Approximate values: calculated results with some random noise added.

With approximate HSE06, the charge-state transition level (+1/-1) under the CBM for a complex of Si incorporated on the Hf sublattice and Ta incorporated on the Hf sublattice (Si_{Hf}–Ta_{Hf}) in HfZrO4 (Pc, modeled as an ordered alloy) is about 1.11 eV.
Using approximate r2SCAN with HSE06 band edges, we find that the n-SBH for a Li/BP (001) Schottky junction (remark: this method failed a lab check: a barrier's change between two contacts on one III–V crystal; this method failed a lab check: a barrier's change between two nitrides or other such compounds on Si or Ge) is about 1.2 eV.
Going by approximate r2SCAN, the ΔEm for 3D migration for N_{i} diffusion in zinc blende BAs (q=+1) should be about 1.25 eV.
The value we adopt for the approximate r2SCAN metastable charge-state transition level (0/-1) referenced to the VBM of Y on Zr's site next to interstitial F in monoclinic ZrO2 (P21/c) (remark: Y_Zr–F_i(0) can rearrange into a lower defect; the host may rearrange around Y_Zr–F_i(0); Y_Zr–F_i can rearrange into a lower defect) is about 0.8 eV.
Entry for the interface of In0.5Ga0.5P on GaAs(001): approximate r2SCAN conduction band step from GaAs to In0.5Ga0.5P = about 0.18 eV.
If approximate r2SCAN is used for Te in place of Ge or Si at the interface of Si0.75Ge0.25 on Si(110) (1.19×10¹⁴ per cm²) (remark: the alloy is an ordered stand-in), the resulting dopant segregation energy (interface minus Si bulk) is about 0.04 eV.
Q: What is the approximate r2SCAN metastable charge-state transition level (+1/0) referenced to the VBM for a complex of Hf incorporated on the Si sublattice and the K interstitial (Hf_{Si}–K_{i}) in low quartz (SiO2) (remark: the host may rearrange around Hf_Si–K_i(0))? A: about 6.0 eV.
The conduction band step from the bottom layer to the top layer for a PtSeS/ZrNI heterobilayer, according to approximate r2SCAN+rVV10 with HSE06 band edges, is -0.59 eV.
In the approximate r2SCAN+rVV10 with HSE06 band edges description of the PtSe2 (0001)/Na3PaF8 (112) interface (remark: this method failed a lab check: a barrier's change between two metals on one substrate), the p-SBH is 6.1 eV.
Approximate PBE0 | C incorporated on the O sublattice (C_{O}) in HfZrO4 (Pc, modeled as an ordered alloy) (remark: the host may rearrange around C_O(+6); C_O(+6) may not be converged; the host may rearrange around C_O(+4)) | charge-state transition level (+6/+4) referenced to the VBM | about 3.11 eV
Based on approximate r2SCAN, the complex binding energy for F_{O} (q = +1) + Nb_{Zr} (q = -1) -> (F_{O}–Nb_{Zr}) (q = 0) (positive if bound) for a complex of F incorporated on the O sublattice and Nb incorporated on the Zr sublattice (F_{O}–Nb_{Zr}) in monoclinic ZrO2 (P2_1/c) is estimated at about 0.1 eV.
We report the approximate HSE06 interstitial site energy in the bulk-like region of Ge, referenced to the main interfacial site for F as an interstitial at the interface of Ge on Si(111) (1.95×10¹⁴ per cm²) (remark: another sort of site lies lower) as 0.0 eV.
Estimated E_rel (lowest found at r = 4.59 Å, q = -1, zero at the nearest pair) for a complex of C incorporated on the O sublattice and Ta incorporated on the Hf sublattice (C_{O}–Ta_{Hf}) in HfO2 (Pca2_1) (approximate r2SCAN): 0.9 eV.
Evaluating the valence band step from the second layer to the first layer for a Ge0.90625Sn0.09375/ZnS0.5625Te0.4375 heterostructure grown on Ge(110) with approximate HSE06 with spin–orbit coupling gives about 1.5 eV.
For a Σ9(221) grain boundary in Cu with C in hole 1 and C for its roomy atom and S for its tight atom, the approximate LDA (Quantum ESPRESSO, on a learned potential's structure) GB segregation energy E_seg per defect is about -1.1 eV.
In the case of a substitutional As impurity (Ge or Si site) at the Si0.75Ge0.25-on-Si(110) interface (0.6×10¹⁴ atoms/cm²) (remark: the alloy is an ordered stand-in), the dopant segregation energy (interface minus Si bulk) from approximate r2SCAN is about -0.09 eV.
